Surrogate-model predictions

At the ML-HSE06 level, the complex formed by a Ta-for-Cd substitution and interstitial vanadium in CdTe shows a binding energy (positive if they attract) (Fermi level at the valence band's top) of -0.61 eV. At the ML-HSE06 level, the complex formed by a P-for-Si substitution and a C vacancy defect (PSi–VC) in 4H-SiC in P63mc shows a binding energy (positive if they attract) (P_Si(+1) + v_C(+2) → P_Si–v_C(+3)) of -0.62 eV. At the ML-estimated HSE06 level, the complex formed by a Fe-for-Hf substitution and a Lu-for-Hf substitution (FeHf–LuHf) in HfO2 in Pca21 shows a binding energy (positive if they attract) (Fe_Hf(-1) + Lu_Hf(-1) → Fe_Hf–Lu_Hf(-2)) of -0.09 eV. At the ML-HSE06 level, the complex formed by substitutional Sb and interstitial Cr (Sb_Si–Cr_i) in Si shows a binding energy (positive if they attract) (Sb_Si(+1) + Cr_i(0) → Sb_Si–Cr_i(+1)) of 0.08 eV. According to ML-estimated HSE06, interstitial Be next to interstitial N in wurtzite GaN in P63mc has a binding energy (positive if they attract) (Be_i(+2) + N_i(-1) → Be_i–N_i(+1)) of 2.66 eV.